Machine-learning estimates, not calculations

ML-predicted r2SCAN+rVV10 gives Fm-3m Pt(111) on Fm-3m NaBr(110) (remark: this method failed a lab check: work of separation) an ideal work of separation (W_sep) of 0.72 J/m².

ML-predicted r2SCAN+rVV10 gives orthorhombic Ir₂Si(001) on a M-NdNbO₄(221̄) substrate (remark: this method failed a lab check: work of separation) an ideal work of separation (W_sep) of 1.34 J/m².

ML-predicted r2SCAN+rVV10 gives the interface between Ti(0001) and HfO₂(001) (tetragonal zirconia type) (remark: this method failed a lab check: a work of adhesion's change between two substrates) a separation work of 3.07 J/m².

ML-predicted r2SCAN+rVV10 gives rhombohedral Ba₃Nb₂O₈(0001) on a trigonal TiS₂(0001) substrate an ideal work of separation (W_sep) of 0.36 J/m².

ML-predicted r2SCAN+rVV10 gives P63/mmc AlTi4N3(0001) on P4/mmm PdHg(110) an ideal work of separation (W_sep) of 3.6 J/m².

ML-predicted r2SCAN+rVV10 predicts that α-Ga(111) on a trigonal TiS₂(0001) substrate (remark: this method failed a lab check: work of separation) has an ideal work of separation (W_sep) of 0.95 J/m².

ML-predicted r2SCAN+rVV10 predicts that CrB-type TaB(111) on a cubic CuI(110) substrate (remark: this method failed a lab check: work of separation) has an ideal work of separation (W_sep) of 1.49 J/m².

ML-predicted r2SCAN+rVV10 predicts that tetragonal FePd(001) on a tetragonal WSi₂(001) substrate has an ideal work of separation (W_sep) of 4.31 J/m².

ML-predicted r2SCAN+rVV10 gives hexagonal Sr(101̄1) on a face-centered cubic Al(110) substrate an ideal work of separation (W_sep) of 1.68 J/m².

ML-predicted r2SCAN+rVV10 predicts that the interface between Ag(111) and scheelite-type PbWO₄(001) (remark: this method failed a lab check: a work of adhesion's change between two substrates) has a separation work of 0.58 J/m².

ML-predicted r2SCAN+rVV10 predicts that cubic YMg(111) on a cubic RuTe₂(111) substrate (remark: this method failed a lab check: work of separation) has an ideal work of separation (W_sep) of 3.37 J/m².

ML-predicted r2SCAN+rVV10 gives P-6m2 ZrTe(10-11) on Fdd2 Au2O3(010) (remark: this method failed a lab check: work of separation) an ideal work of separation (W_sep) of 6.63 J/m².

ML-predicted r2SCAN+rVV10 predicts that cubic CoSi₂(110) on a trigonal Ti₂O(0001) substrate has an ideal work of separation (W_sep) of 4.99 J/m².

ML-predicted r2SCAN+rVV10 gives cubic PbF₂(110) on a B3 BeTe(110) substrate an ideal work of separation (W_sep) of 1.21 J/m².

ML-predicted r2SCAN+rVV10 gives orthorhombic Zr₃AlN(001) on an orthorhombic BiInO₃(010) substrate (remark: this method failed a lab check: work of separation) an ideal work of separation (W_sep) of 3.99 J/m².

ML-predicted r2SCAN+rVV10 gives trigonal SiTe₂(0001) on a hexagonal Mg(101̄0) substrate an ideal work of separation (W_sep) of 1.16 J/m².

ML-predicted r2SCAN+rVV10 predicts that cubic TiN(100) on an orthorhombic Sr₂PdO₃(101) substrate (remark: this method failed a lab check: work of separation) has an ideal work of separation (W_sep) of 1.17 J/m².

ML-predicted r2SCAN+rVV10 gives trigonal Ta₂C(011̄1) on a hexagonal Ti(101̄1) substrate an ideal work of separation (W_sep) of 4.52 J/m².

ML-predicted r2SCAN+rVV10 predicts that AlB2-type ThNi₂(0001) on a tetragonal Ta₄N₅(100) substrate has an ideal work of separation (W_sep) of 3.67 J/m².

ML-predicted r2SCAN+rVV10 gives orthorhombic BaMgF₄(010) on a SnSe(010) [Cmcm] substrate an ideal work of separation (W_sep) of 0.34 J/m².

ML-predicted r2SCAN+rVV10 gives the interface between Ni(111) and orthorhombic perovskite-type YAlO₃(100) (remark: this method failed a lab check: a work of adhesion's change between two substrates) a separation work of 1.51 J/m².

ML-predicted r2SCAN+rVV10 gives face-centered cubic Pt(111) on a cubic Mo₃Si(100) substrate an ideal work of separation (W_sep) of 4.91 J/m².

ML-predicted r2SCAN+rVV10 gives chalcopyrite CaGeN₂(110) on a rhombohedral NdAlO₃(101̄4) substrate an ideal work of separation (W_sep) of 1.48 J/m².

ML-predicted r2SCAN+rVV10 predicts that P6/mmm SrPd5(0001) on P63/mmc Na3Sb(0001) (remark: this method failed a lab check: work of separation) has an ideal work of separation (W_sep) of 2.13 J/m².